Estimated by a model fitted to DFT

compound & space group & case & theory & remark & result \\
\hline
wurtzite GaN & P63mc & nitrogen interstitial beside lanthanum replacing a gallium atom & estimated HSE06 & shallow levels aren't counted & transition level above valence band (0/-1) 2.48 eV \\
α-quartz SiO2 & P3221 & Al on Si's site next to interstitial O & estimated HSE06 & shallow levels aren't counted & ε(0/-1) referenced to the valence band edge 2.78 eV \\
polar orthorhombic HfO2 & - & B on the Hf sublattice paired with Na at an interstitial site at nearest-neighbour distance & surrogate HSE06 & shallow levels aren't counted & position of the +2/+1 level above the VBM 0.63 eV \\
β-Si3N4 & - & substitutional Ta on the Si site as a nearest neighbour of Ga on the Si sublattice & surrogate HSE06 & shallow levels aren't counted & ε(+1/0) above the valence band maximum 0.03 eV \\
β-Ga2O3 & - & nearest-neighbour pair of Mg at a site normally held by Ga and the Cu_i defect & ML-estimated HSE06 & shallow levels aren't counted & transition level above valence band (+1/0) 2.38 eV \\
molybdenite (MoS2) & P63/mmc & H_i-Mn_i complex & ML-estimated HSE06 & shallow levels aren't counted & thermodynamic charge transition level (+1/0) from the valence band 1.09 eV \\
hexagonal BN & - & Re on B's site next to Sn on B's site & estimated HSE06 & shallow levels aren't counted & location of ε(0/-1) above the valence band edge 3.97 eV \\
wurtzite ZnO & - & Sn on the Zn sublattice immediately neighbouring Te on the O sublattice & surrogate HSE06 & shallow levels aren't counted & position of the +2/+1 level above the VBM 2.38 eV \\
rutile GeO2 & - & 1NN complex of Ca substituting for Ge with one Mn atom in an interstitial position & surrogate HSE06 & shallow levels aren't counted & transition level for +1/0 relative to the VBM 1.98 eV \\
bixbyite Y2O3 & - & substitutional Cl on the O sublattice beside Al replacing an Y atom & estimated HSE06 & shallow levels aren't counted & transition level above valence band (+3/+1) 0.52 eV \\
rhombohedral LaAlO3 & - & nearest-neighbor pair of a H atom at an interstitial site and a Mn_Al substitution & ML-estimated HSE06 & shallow levels aren't counted & ε(-2/-3) − E_V 5.02 eV \\
silicon & - & N atom occupying a Si site next to an extra, interstitial Cr atom & surrogate HSE06 & shallow levels aren't counted & position of the +1/0 level above the VBM 0.23 eV \\
InGaZnO4 & P2/m & calcium on the gallium site next to lanthanum on the zinc site, an ordered alloy & surrogate HSE06 & shallow levels aren't counted & thermodynamic charge transition level (+2/+1) from the valence band 0.01 eV \\
zinc-blende InP & - & N on P's site next to Sn on In's site & ML-estimated HSE06 & shallow levels aren't counted & location of ε(0/-1) above the valence band edge 1.33 eV \\
sinoite (Si2N2O) & - & Se on N's site next to interstitial Li & ML-HSE06 & shallow levels aren't counted & position of the +2/0 level above the VBM 3.63 eV \\
zinc-blende Si0.5Ge0.5 & - & vanadium incorporated on the silicon sublattice neighboring a germanium monovacancy, atomically ordered alloy & estimated HSE06 & shallow levels aren't counted & trap level Et − Ev (-/2-) 0.7 eV \\
wurtzite AlN & P63mc & complex of Zn on the Al site and a N atom at an interstitial site & estimated HSE06 & shallow levels aren't counted & ε(+1/0) − E_V 1.23 eV \\
fluorite CeO2 & - & nearest-neighbour configuration of Sr at a site normally held by Ce and Hf at a site normally held by Ce & ML-predicted HSE06 & shallow levels aren't counted & E(-1/-2) − E_VBM 1.07 eV \\
c-In2O3 & - & S on O's site next to Si on O's site & estimated HSE06 & shallow levels aren't counted & +6/+4 charge-state transition energy above the VBM 1.05 eV \\
2H-WSe2 & - & Na on W's site next to Ta on W's site & surrogate HSE06 & shallow levels aren't counted & energy of the -2/-3 transition above the valence band top 1.23 eV \\
4H-SiC & - & vacancy on the C site beside Se on the Si site & ML-estimated HSE06 & shallow levels aren't counted & (+3/+2) level measured from the valence band maximum 0.1 eV \\
monoclinic ZrO2 & - & Ti in place of one Zr atom paired with a Be interstitial & estimated HSE06 & shallow levels aren't counted & +1/0 thermodynamic level (from VBM) 4.46 eV \\
hexagonal La2O3 & P-3m1 & C on O's site next to Si on La's site & ML-HSE06 & shallow levels aren't counted & transition level above valence band (+5/+3) 2.78 eV \\
2H-WS2 & P63/mmc & complex of In in place of one W atom and Si replacing a W atom & surrogate HSE06 & shallow levels aren't counted & transition level above valence band (-2/-3) 1.12 eV \\